Estimates, from a fitted model

For each compound: ML-estimated volume per atom [Å³]; ML-estimated bulk modulus K [GPa]; ML-estimated total thermal conductivity [W/mK]; ML-estimated Debye temperature θ_D [kelvin]; ML-estimated formation enthalpy [eV/atom]
Dy3Bi5O12: 15.98 77 1.52 283 -2.25
Ho3OsO7 (C222_1, #20): 12.76 150 2.15 411 -3.08
MnScO4: 11.03 160 5.7 589 -2.53
RbP3: 29.1 13 1.89 187 -0.33
TmAl7B3 (R-3c): 14.11 110 39.7 525 -0.28
BaMn5S6O24: 12.82 56 2.23 419 -1.97
K2TeH6SO10: 11.85 28 0.94 309 -1.44
VH6AuC2S2O2: 12.64 16 1.42 223 -0.52
Dy2CuB4O10: 9.57 160 4.00 581 -2.93
C9SeF5: 13.19 11 2.47 212 -0.46
SrHfGe: 25.8 57 4.88 239 -0.60
BiAsS3: 23.6 31 0.76 199 -0.24
KLaCoC6N6: 18.66 28 2.63 258 -0.22
AuH10C5SON2: 10.40 13 1.77 230 -0.09
Li0.2Na0.8: 35.3 7.5 89 175 -0.01
EuSiRh: 20.6 100 6.8 219 -0.90
In0.94Pb0.06: 26.6 40 29.6 117 -0.03
CaH4N2: 10.37 30 6.4 448 -0.58
HoGe0.8P0.2Au: 20.2 110 1.72 253 -0.87
Nd2Bi7Ag9Nb3: 23.1 71 7.6 156 -0.23
ScCo4Cd: 13.92 140 20.1 354 -0.19
Sn0.25Ti0.75O2: 10.76 210 7.2 692 -2.92
ZnCdPF: 17.40 71 2.50 288 -1.16
Al2CuH8: 10.26 25 3.92 449 0.05
Ag2CuNbTe4: 29.2 24 1.33 161 -0.28
Ca11Ge3Pd8: 23.5 57 16.7 249 -0.72
C7H5Br2O2Ir: 14.11 11 2.04 192 -0.25
GdBiGe: 25.5 68 7.6 214 -0.74
Co0.96Ni0.04Ge: 12.92 160 10.9 419 -0.21
Ba2Cu4H6O4F: 12.00 46 1.46 313 -1.33
Sr3Sc2Ca2As2O5: 18.23 77 2.28 372 -2.81
Ta3C0.4B3.6: 10.34 320 48.8 607 -0.77